Approximate values: calculated results with some random noise added.

The entry for the In impurity in Cu at T = 650 K records the approximate r2SCAN free energy of segregation to grain boundaries as about -0.5 eV.
We report the approximate r2SCAN unrelaxed work of separation for crystalline HfTaN2 on amorphous ZrO2 with 7 O/nm² between them (remark: a learned potential made the glass) as 5.52 J/m².
At the approximate PBE0 level, the binding energy (positive if they attract) (Sr_Zr(-2) + v_O(+2) → Sr_Zr–v_O(0)) for Sr on Zr's site next to a vacancy of O in monoclinic ZrO2 (P21/c) is about 1.61 eV.
System: Hf-site Si neighboring Zr-site Al in ordered Hf0.5Zr0.5O2 (Pc, ordered alloy) (remark: the host may rearrange around Al_Zr–Si_Hf(+2); the host may rearrange around Al_Zr(+1)); functional: approximate HSE06; binding energy (positive if they attract) (Fermi level at the host's own trapped hole's level): 1.1 eV.
Our approximate r2SCAN+rVV10 with HSE06 band edges estimate of the hole barrier from the lower sheet into the upper for SrFI on MoTe2 (remark: this method failed a lab check: barrier for holes) is 2.14 eV.
The approximate r2SCAN result for the partition energy (inside In0.25Ga0.75As less inside GaAs) of Si incorporated on Ga or In sites at the In0.25Ga0.75As/GaAs(001) heterojunction interface (1.56 x 10^14 cm^-2) is 0.0 eV.
The approximate r2SCAN+rVV10 with HSE06 band edges value of the hole barrier for Ti3SiC2(0001) on a Li2S(111) substrate (remark: this method failed a lab check: a barrier's change between two metals on one substrate) is 3.67 eV.
Evaluating the transition level above valence band (+2/0) for Sn on Hf's site next to a vacancy of O in monoclinic HfO2 (P21/c) with approximate PBE0 gives 3.90 eV.
In the approximate HSE06 + spin-orbit coupling description of the Al0.0625Ga0.9375N/Al0.375Ga0.625N heterojunction grown on GaN(0001), the electron barrier from the first layer into the second is 0.31 eV.
The approximate r2SCAN functional places the metastable transition level above valence band (+1/0) for a P-on-In antisite neighboring P-site N in zinc-blende InP at 0.35 eV.
For the transition level below conduction band (0/-1) of Sn-site Zn neighboring Sn-site Zn in rutile SnO2 (remark: the host may rearrange around Zn_Sn–Zn_Sn(0); the host may rearrange around Zn_Sn–Zn_Sn(-1)), approximate HSE06 yields 1.60 eV.
The short answer is that the approximate r2SCAN (VASP, relaxed) shift of the electron barrier for S for Ge in plane 1 (site 3, with 1 Ti, 2 Ge and 1 Si as neighbours) at a contact of amorphous Ti0.50(Si,Ge)0.50 on Si0.5Ge0.5, sample 19 is -0.5 eV.
The approximate r2SCAN+rVV10 with HSE06 band edges functional places the hole barrier from the lower sheet into the upper for monolayer ZrSe2 stacked on monolayer WSeS (remark: this method failed a lab check: barrier for holes) at -0.11 eV.
System: Hf-site Sr neighboring Hf-site Ga in ordered Hf0.5Zr0.5O2 (Pc, ordered alloy); functional: approximate HSE06; binding energy (positive if they attract) (Ga_Hf(-1) + Sr_Hf(-2) → Ga_Hf–Sr_Hf(-3)): -0.27 eV.
Approximate r2SCAN predicts the partition energy (inside Ge less inside Si) for In in place of Ge or Si at the interface of Ge on Si(001) (1.69×10¹⁴ per cm²) to be -0.51 eV.
The predicted binding energy (positive if they attract) (C_O(-1) + v_O(+1) → C_O–v_O(0)) for C on O's site next to a vacancy of O in alpha-Al2O3 (R-3c), using approximate HSE06, is 1.10 eV.
The approximate HSE06 value of the binding energy (positive if they attract) (between neutral defects) for a vacancy on the Cd sublattice neighboring Cd-site Ag in cubic CdTe (remark: Ag_Cd–v_Cd can rearrange into a lower defect) is about 0.59 eV.
